1. LaFe₆Pd₆ in Immm, No. 71: ML-DFT (r2SCAN) inverse volume compressibility 144 GPa
2. Ga₅Se₆ in C2/m, No. 12: ML-r²SCAN+rVV10 inverse volume compressibility 36 GPa
3. Sm4Al2Ag3Rh2Au2 in P4/mmm: ML-DFT (r2SCAN) inverse volume compressibility 92 GPa
4. Mg₂Ru₅HgSi₂ in P4/mbm, No. 127: ML-DFT (r2SCAN) inverse volume compressibility 174 GPa
5. SrIr2Zn2B in P4/mmm: ML-DFT (r2SCAN) inverse volume compressibility 124 GPa
6. FeAu₄Al₃ in I4/mmm, No. 139: ML-DFT (r2SCAN) inverse volume compressibility 140 GPa
7. Ba4Mg6Ga12IrPd3 in P31m: ML-DFT (r2SCAN) inverse volume compressibility 53 GPa
8. SrSnF4 in C2/m: ML-DFT (r2SCAN) inverse volume compressibility 42 GPa
9. YGe₅B₄Rh₄C₂ in Cc, No. 9: ML-DFT (r2SCAN) inverse volume compressibility 179 GPa
10. Mg₃UAg₃Sn₆ in P6₃/mmc, No. 194: ML-DFT (r2SCAN) inverse volume compressibility 60 GPa
11. NaBa₄SiS₄ in I-4, No. 82: ML-DFT (r2SCAN) inverse volume compressibility 38 GPa
12. Hf₆V₆Ga₈Sn₄B₃ in Pm, No. 6: ML-DFT (r2SCAN) inverse volume compressibility 120 GPa